<!-- HfAl3Ag3Se2S6 ML-estimated C33: 93 GPa -->